Estimates for ideal, clean interfaces

ML-estimated r2SCAN+rVV10 gives NiSb(10-11) on top of CuGaO2(01-12) (remark: this method failed a lab check: work of separation) a work per unit area to separate the interface into two free surfaces of 1.18 J/m².
ML-estimated r2SCAN+rVV10 gives Pm-3m MgAu(111) on Fm-3m ScAs(100) a work per unit area to separate the interface into two free surfaces of 1.34 J/m².